The following values are all machine-learning estimates of the named functional's results, rather than calculations or measurements. Some random noise has been added.

We consider a cluster of two Ge and one Al substituted next to a vacancy in silicon (remark: all defects neutral), for which the ML-estimated HSE cumulative binding energy is 2.9 eV.
[ML-estimated HSE] The pairing energy (neutral defects, isolated defects minus complex) for Ag at an interstitial site complexed with a substitutional As impurity at the O site in quartz (silicon dioxide) (P3221, No. 154) is 4.2 eV.
As for P on N's site next to interstitial Hf in h-BN (P63/mmc), the association energy for neutral defects (positive means attraction) with ML-estimated HSE comes out at 1.8 eV.
Within the ML-estimated r²SCAN approximation, the interfacial dopant segregation energy for IrSi on Si(110) with the Zn_i defect at the interface (remark: an idealized interface) takes the value -1.7 eV.
ML-estimated r²SCAN segregation energy (energy change on moving the dopant from inside the semiconductor to its most stable interface site) for the Sn_Si substitutional defect at the interface between CuTe (relaxed from COD 1526237) and Si(110) (remark: an idealized interface): -0.5 eV.
In the case of the Al-Zr pair (Al_i–Zr_Si) in silicon-I, the binding energy (positive means attraction) for neutral pair from neutral constituents from ML-estimated HSE is 1.2 eV.
The E_bind for neutral defects (positive = bound) that ML-estimated HSE assigns to As on O's site next to interstitial vanadium in α-Al2O3 (R-3c) is 5.1 eV.
Entry for S on Se's site next to interstitial B in zinc-blende ZnSe (F-43m): ML-estimated HSE E_bind (positive = bound) for neutral defects = about 1.56 eV.
Turning to a vacant site bordered by three Zn in substitutional positions in diamond-cubic Ge (Fd-3m) after capturing a single W interstitial (remark: all defects neutral), the ML-estimated HSE stepwise interstitial binding energy amounts to 2.1 eV.
If ML-estimated HSE is used for the In_Mo substitutional defect as a nearest neighbour of Pt on the Mo sublattice in ML MoSe2 (remark: all defects neutral), the resulting defect-pair binding energy is about 1.2 eV.
Result for oxygen substituting for phosphorus adjacent to hafnium at an interstitial site in zinc-blende indium monophosphide (F-43m), ML-estimated HSE level, binding energy (positive if they attract) (between neutral defects): 1.0 eV.
The relaxed work of separation (impurity left on the energetically preferred surface) obtained with ML-estimated r²SCAN for the Ru(0001)/SnO2(110) (rutile structure) junction incorporating F at 4.7 atoms per nm² (remark: not checked against measurements) is 1.4 J m-2.
What does ML-estimated HSE give for the E$_{bind}$ (neutral defects, energy cost of separating the pair) of the ($\mathrm{Fe_{i}}$–$\mathrm{Sc_{i}}$) defect complex in Si? 1.5 eV.
ML-estimated r2SCAN+rVV10 puts the separation energy per unit area (after relaxation, impurity kept on the side that minimizes the energy) for a film of Pt(001) on PtCoO2(11-20) (delafossite structure) with 3.5e14 atoms/cm² of O at the interface (remark: this method has passed no lab check, and failed one on pairs that react) at 2.4 J m-2.
Estimated work of separation (relaxed, with the impurity staying on whichever surface gives the lower energy) for the Mo(110)/LaAlO3(10-14) (rhombohedral perovskite structure) junction incorporating 1/2 ML of Cl (remark: not checked against measurements) (ML-estimated r²SCAN): 0.0 J m-2.
For one Pd atom in an interstitial position at the Si(100) face beneath a layer of NiZn (relaxed from COD 1538139) (remark: an idealized interface), ML-estimated r²SCAN gives the best-site segregation energy (interface minus semiconductor interior) as about -1.38 eV.
